ML estimates for materials that may not exist (not simulated directly)

With ML-HSE06, we obtain for CuAl3Pt2Te2 (P1) a high-frequency dielectric constant of 13.7.

Calculations on Ge7SnSe8 (Fm-3m) with ML-r²SCAN and r²SCAN+rVV10 yield a high-frequency dielectric constant of 29.8.

Calculations on MgSeF6 (P21/c) with ML-HSE06 yield a high-frequency dielectric constant of 2.27.

With ML-HSE06, we obtain for calcium gallate (CaGa2O4) (P6322) a high-frequency dielectric constant of 3.05.

With ML-r2SCAN, we obtain for CoAs2O6 (Pmna) a high-frequency dielectric constant of 3.53.

With ML-r2SCAN, we obtain for K4Ta3NbO12 (P-1) an ion-clamped dielectric constant (r²SCAN) of 4.13.

With ML-r2SCAN, we obtain for Ba2ZnSbP (Cmc21) a high-frequency dielectric constant of 9.3.

Calculations on In4P6N12S (Cm) with ML-HSE06 yield a high-frequency dielectric constant of 5.30.